Ba₃P₃N₇ (P2/c, #13) by ML-DFT-r2SCAN -> 66 component of the elastic stiffness tensor in Voigt notation 44.1 GPa
La₃Mg₄Zn₂Si₃Ir₅ (Ibam, #72) by ML-DFT-r2SCAN -> reflectance at 650 nm 52.6 %